Machine-learning estimates, not calculations

[surrogate r2SCAN+rVV10] Fm-3m Co(111) on Cmcm Ca3VN3(010) (remark: this method failed a lab check: work of separation): work of separation (WoS) = 1.32 J m-2
[surrogate r2SCAN+rVV10] Pnnm NiSb₂(010)/R3̄m Y₂C(101̄4) interface: work of separation (WoS) = 2.14 J m-2
[surrogate r2SCAN+rVV10] Cmcm TiSi₂(010)/Cc Cu₂SiS₃(010) interface (remark: this method failed a lab check: work of separation): work of separation (WoS) = 1.99 J m-2
[surrogate r2SCAN+rVV10] Pm3̄m ScPt(110)/F4̄3m GaP(110) interface (remark: this method failed a lab check: work of separation): work of separation (WoS) = 1.75 J m-2
[surrogate r2SCAN+rVV10] P3̄m1 La₂O₃(0001)/P3₁21 AlAsO₄(0001) interface: work of separation (WoS) = 1.34 J m-2
[surrogate r2SCAN+rVV10] I4̄2d CuAlTe₂(110)/I4̄2d AgInSe₂(110) interface: work of separation (WoS) = 0.99 J m-2
[surrogate r2SCAN+rVV10] I4/mcm Mo₅Si₃(110)/Pm3̄n V₃Ge(110) interface: work of separation (WoS) = 5.69 J m-2
[surrogate r2SCAN+rVV10] Fm3̄m Pt(111)/P6₃/mmc MoS₂(0001) interface (remark: this method failed a lab check: work of separation): work of separation (WoS) = 1.16 J m-2
[surrogate r2SCAN+rVV10] Pm3̄m ScAl₃(111)/Pm3̄m ScRh₃(110) interface: work of separation (WoS) = 4.47 J m-2
[surrogate r2SCAN+rVV10] Cc Ga₂Se₃(010)/Cmce BaB₂Se₆(001) interface: work of separation (WoS) = 0.29 J m-2
[surrogate r2SCAN+rVV10] I4/mcm Co2B(211) on P21/m MoTe2(001): work of separation (WoS) = 1.39 J m-2
[surrogate r2SCAN+rVV10] Aea2 Si2CN4(100) on Fd-3m C(110): work of separation (WoS) = 2.07 J m-2
[surrogate r2SCAN+rVV10] P6̄m2 WC(101̄0)/Fm3̄m TbAs(100) interface: work of separation (WoS) = 2.26 J m-2
[surrogate r2SCAN+rVV10] P6̄m2 TaN(112̄0)/Pnma ZrPtGe(001) interface: work of separation (WoS) = 3.23 J m-2
[surrogate r2SCAN+rVV10] P6/mmm YSi₂(101̄1)/P4/mmm TiAl(101) interface: work of separation (WoS) = 2.52 J m-2
[surrogate r2SCAN+rVV10] Pm-3n Nb3Te(111) on I4/mmm Sr2ZnN2(001) (remark: this method failed a lab check: work of separation): work of separation (WoS) = 2.34 J m-2
[surrogate r2SCAN+rVV10] Ti(0001) on WO3(010) (monoclinic tungsten trioxide structure) (remark: this method failed a lab check: a work of adhesion's change between two substrates): interfacial cleavage energy = 3.9 J m-2
[surrogate r2SCAN+rVV10] I4̄2d CdSnAs₂(110)/Fm3̄m SnF₃(110) interface: work of separation (WoS) = 0.49 J m-2
[surrogate r2SCAN+rVV10] Fm3̄m NaF(100)/Pbcn BiVO₄(010) interface: work of separation (WoS) = 0.34 J m-2
[surrogate r2SCAN+rVV10] TiN(001) on NbN(001) (rock salt structure) (remark: this method has passed no lab check, and failed one on pairs that react): interfacial cleavage energy = 1.18 J m-2
[surrogate r2SCAN+rVV10] P-31c Ti6O(0001) on Fm-3m TaC(100): work of separation (WoS) = 3.87 J m-2
[surrogate r2SCAN+rVV10] Fd-3m Pd13Te3(100) on Fm-3m ErSb(100): work of separation (WoS) = 2.39 J m-2
[surrogate r2SCAN+rVV10] Pm-3m HfRu(100) on I4/mcm V5Si3(110): work of separation (WoS) = 5.56 J m-2
[surrogate r2SCAN+rVV10] Pnma NiSi(001)/Im3̄m Nb(100) interface: work of separation (WoS) = 4.44 J m-2